Surrogate-model predictions for possibly hypothetical materials (not simulated directly):

Calculations on Ca9Ga2Au4N12 [Cmc21] with ML-r2SCAN yield an effective mass of electrons of 0.6 m₀.
With ML-r2SCAN+rVV10, we obtain for BaGeSe2 [R-3m] an effective mass of electrons of 0.3 m₀.
Calculations on CH7NO [Pbca] with ML-r2SCAN+rVV10 yield an effective mass of electrons of 0.8 m₀.
Calculations on Li5MnO4 [P-1] with ML-r2SCAN+U yield an effective mass of electrons of 5 m₀.
Calculations on KZnPO4 [Pna21] with ML-r2SCAN yield an effective mass of electrons of 0.5 m₀.
With ML-r2SCAN+rVV10, we obtain for Cs5Nb2S4Br9 [Immm] an effective mass of electrons of 6 m₀.
Calculations on Sr2H6FeO6 [P21/c] with ML-r2SCAN+U+rVV10 yield an effective mass of electrons of 4 m₀.
Calculations on C4H6ZnN8S2 [P21/c] with ML-r2SCAN+rVV10 yield an effective mass of electrons of 6 m₀.
Calculations on Ti2Pd2GaBi [I-42d] with ML-r2SCAN yield an effective mass of electrons of 1.1 m₀.
With ML-r2SCAN, we obtain for TlPbUS4 [Imma] an effective mass of electrons of 9 m₀.
Calculations on KClH2ThO3 [P21/c] with ML-r2SCAN+rVV10 yield an effective mass of electrons of 1.5 m₀.
Calculations on MgLaFeO4 [C2221] with ML-r2SCAN+U yield an effective mass of electrons of 14 m₀.
With ML-r2SCAN+rVV10, we obtain for BaSrCdSbP [Pmc21] an effective mass of electrons of 0.25 m₀.
Calculations on C6H12TiMnO12 [C2/c] with ML-r2SCAN+U+rVV10 yield an effective mass of electrons of 13 m₀.
With ML-r2SCAN+rVV10, we obtain for DyTi3Sn8H8ClO15 [P-1] an effective mass of electrons of 3 m₀.
With ML-r2SCAN+U, we obtain for Sr4CrSn3O12 [Im-3m] an effective mass of electrons of 11 m₀.
With ML-r2SCAN+U, we obtain for V(OH)F [P212121] an effective mass of electrons of 3 m₀.
Calculations on KNa2Be6(BO3)5 [C2] with ML-r2SCAN yield an effective mass of electrons of 0.6 m₀.
With ML-r2SCAN+rVV10, we obtain for Cu3Te10As8I9 [C2/c] an effective mass of electrons of 0.5 m₀.
With ML-r2SCAN+U, we obtain for Na3Dy4Cu24AuO32 [P4mm] an effective mass of electrons of 1.4 m₀.
With ML-r2SCAN+rVV10, we obtain for Ag3Au5S4 [R-3m] an effective mass of electrons of 0.4 m₀.
Calculations on Na4SnTe4 [P-421c] with ML-r2SCAN yield an effective mass of electrons of 0.5 m₀.
With ML-r2SCAN+rVV10, we obtain for Rb3Ba2UTe6 [C2/m] an effective mass of electrons of 6 m₀.
With ML-HSE06 with spin-orbit coupling where it matters, over all directions, we obtain for LuAgGeZnTe4 [R3m] (carriers: electrons) an effective mass of electrons of 0.4 m₀.
With ML-r2SCAN+rVV10, we obtain for SrSe4Br6 [P-1] an effective mass of electrons of 1.3 m₀.
With ML-r2SCAN+rVV10, without spin-orbit coupling, over all directions, we obtain for WSBr [F-43m] an effective mass of electrons of 0.7 m₀.
With ML-r2SCAN, we obtain for Li3Y3SnS8 [R-3m] an effective mass of electrons of 0.4 m₀.
With ML-r2SCAN+rVV10, we obtain for Ba5Zn2Ga4As8P2 [C2/c] an effective mass of electrons of 0.4 m₀.
With ML-r2SCAN, we obtain for CaY3Mg2I3O18 [P-31c] an effective mass of electrons of 0.7 m₀.
Calculations on ZnGaSnAs3 [Pbam] with ML-r2SCAN+rVV10 yield an effective mass of electrons of 0.06 m₀.
With ML-HSE06 with spin-orbit coupling where it matters, over all directions, we obtain for Ba4SeO5 [Pmn21] (carriers: electrons) an effective mass of electrons of 0.9 m₀.
With ML-r2SCAN, we obtain for Pb2Ta2O7 [P213] an effective mass of electrons of 1.9 m₀.